ML-estimated cell parameter a of CoCdPd2 (Fm-3m) is 0.4153 nm at RT.